Output of a DFT surrogate for possibly hypothetical materials (not simulated directly):

VNi2 on InGaAs2(110)
functional: ML-r²SCAN with HSE06 band edges
remark: this method failed a lab check
Schottky barrier Φn: -0.17 eV

KIn2Ge4As5Ru7 [I4/mmm, tetragonal]
functional: ML-HSE
estimated VBM–CBM gap: 0.00 eV

InZr2S3 [P-6m2, hexagonal]
functional: ML-r²SCAN
formation energy per atom: -1.49 eV per atom

Ba2MoO3F4 [Cc]
functional: ML-r²SCAN
effective mass of a hole (m*h): 10.3 m0

single-layer BiOCl/Ru(11-20)
functional: ML-r²SCAN+rVV10
unrelaxed work of separation W_sep: 0.87 J/m2

Y6FeIn2 [P-62m, hexagonal]
functional: ML-r²SCAN
estimated VBM–CBM gap: 0.00 eV

Zn4ReN5 [I-4, tetragonal]
functional: ML-HSE
estimated VBM–CBM gap: 2.22 eV

K5NaPr2SO5 [C2/m, monoclinic]
functional: ML-r²SCAN+rVV10
effective mass of a hole (m*h): 4.6 m0

Zr2W3In [P63/mmc, hexagonal]
functional: ML-r²SCAN
compression modulus: 181 GPa

TiRhPd [P63/mmc, hexagonal], (0001) face
functional: ML-RPBE
DFT (RPBE) adsorption energy for C*: 2.83 eV

RbNaHg2Br6 [R-3, rhombohedral]
functional: ML-r²SCAN+rVV10
effective mass of a hole (m*h): 4.1 m0

Li2ThBr6 [P-31m, trigonal]
functional: ML-r²SCAN+rVV10
average electron effective mass: 16.9 m0